Ti (space group P6_3/mmc, hexagonal), Mg as a dilute alloying solute
functional: ML-DFT (r2SCAN)
solution enthalpy referenced to the pure solute element: 0.6 eV